Crystal & Space group & Functional & Result \\
\hline
PtAg4 & C2/m & ML-DFT (r2SCAN) & plasma frequency 6.8 eV \\
tetragonal Au$_4$BaGa$_2$ & I4/mcm & ML-DFT (r2SCAN) & plasma frequency 4.7 eV \\
hexagonal Bi$_3$Si$_3$Sr$_2$ & P$\bar{6}$2m & ML-r²SCAN+rVV10 & plasma frequency 3.2 eV \\
Sr2CoPdAs2 & P-6m2 & ML-DFT (r2SCAN) & plasma frequency 2.6 eV \\
LaW8Ga4 & I4/mmm & ML-DFT (r2SCAN) & plasma frequency 3.5 eV \\
hexagonal Al$_3$Sr$_{10}$Zn$_7$ & P6$_3$/mcm & ML-DFT (r2SCAN) & plasma frequency 1.8 eV \\
rhombohedral Au$_2$Ba$_8$GaSr$_{14}$Y$_{28}$ & R$\bar{3}$m & ML-DFT (r2SCAN) & plasma frequency 1.2 eV \\
orthorhombic Cs$_3$Hg$_8$ & Immm & ML-DFT (r2SCAN) & plasma frequency 2.6 eV \\
tetragonal C$_2$CuPdTi$_3$ & P4/mmm & ML-DFT (r2SCAN) & plasma energy in r2SCAN 3.5 eV \\
Ho3Ta2Al2W5 & P42/mnm & ML-DFT (r2SCAN) & plasma frequency 2.4 eV \\
tetragonal Au$_2$Ir$_2$Th & I4/mmm & ML-DFT (r2SCAN) & plasma frequency 4.0 eV \\
orthorhombic Ag$_3$Ba$_2$LiS$_2$Y$_2$ & Pmm2 & ML-DFT (r2SCAN) & plasma frequency 2.8 eV \\